- amorphous Y66Nb34 oxide: ML-r2SCAN+rVV10 (remark: a learned potential made the glass) E 107 GPa
- HgCaF4 (R-3m), at 300 K: ML-r²SCAN isotopically pure lattice thermal conductivity 3.3 W m⁻¹ K⁻¹
- (01-12)-oriented Ba2La2TiNb2O12 surface (No. 148), from the bulk band edges: ML-r²SCAN ionization energy 5.37 eV
- KSe2O3 (No. 9), hydrogen interstitial (H_i): ML-HSE06 (remark: further charges may be stable) (0/1+) defect level above the top of the valence band 2.17 eV
- Ag3GaSnO5 (No. 205): ML-r²SCAN high-frequency dielectric constant ε∞ (r2SCAN) 6.00
- Ba0.5Pb0.5Ti0.75Ge0.25O3/KxNa1−xTaO3 (x = 0.5) heterojunction on LaAl0.25In0.75O3(001): an ML model of a dielectric-dependent hybrid + spin-orbit coupling (remark: this method failed a lab check) conduction-band edge of the second layer above that of the first layer 0.34 eV
- Sr3Ga3As5 (No. 167), arsenic antisite on the gallium site (As_Ga), in the growth that favours it most: ML-r2SCAN+rVV10 with HSE06 band edges (remark: further charges may be stable) formation energy with the Fermi level at midgap 1.03 eV
- (001)-oriented Sr5Rh surface (No. 51): ML-LDA surface energy 0.39 J/m^2
- Si0.46875Ge0.40625Sn0.125/Si1−xGex (x = 0.6875) heterojunction on InP(001): ML-HSE06 + spin-orbit coupling (remark: this method failed a lab check) valence-band edge of the first layer above that of the second layer -0.07 eV
- Cu(001)/BeO(11−20) stack: ML-r2SCAN+rVV10 (remark: this method failed a lab check) work of separation 0.69 J/m^2
- interface between LaGa2 and GaP(110): ML-r²SCAN interface energy E_int 0.47 J/m^2
- CaHf0.25Ti0.75O3/SrSn0.5Ge0.5O3 on KTaO3(001): an ML model of a dielectric-dependent hybrid + spin-orbit coupling (remark: this method failed a lab check) valence-band edge of the first layer above that of the second layer 0.25 eV
- Si8Pt2Zr (No. 12): ML-r²SCAN ħω_p 3.21 eV
- La3YO6 (R-3), F on O's site: ML-HSE06 (remark: further charges may be stable) (0/1+) defect level above the top of the valence band 5.05 eV
- interface between TaNi3 and c-BN(110): ML-r2SCAN with HSE06 band edges (remark: this method failed a lab check) ΦBn 3.03 eV
- interface between Ca2N and AlGaN2(0001): ML-r2SCAN with HSE06 band edges (remark: this method failed a lab check) ΦBn 0.96 eV
- (100)-oriented Li2Y4Cu4S9 surface (No. 12), from the bulk band edges: ML-r²SCAN ionization energy 4.92 eV
- (100)-oriented Na8La12In3Ag9Sn surface (No. 2): ML-r²SCAN surface energy 0.60 J/m^2
- Sc2SnO (I41/amd): ML-r²SCAN estimated E_gap 0.00 eV
- K2HgSe2 (C2/m): ML-r2SCAN+rVV10 mh* 1.96 m0
- Co91Si9 glass: ML-r²SCAN (remark: a learned potential made the glass) formation energy 0.03 eV atom⁻¹
- single-layer Bi2Se3/Zn(10-10) interface: ML-r2SCAN+rVV10 unrelaxed work of separation W_sep 0.42 J/m^2
- I4/mmm Rb2CaH4(001) on P-3m1 SrMg2Sb2(0001): ML-r2SCAN+rVV10 with HSE06 band edges valence-band edge of the film above that of the substrate -2.77 eV
- Sc5Si3 on Si(001), with segregated Al: ML-r2SCAN with HSE06 band edges (remark: this method failed a lab check) ΦBn 0.20 eV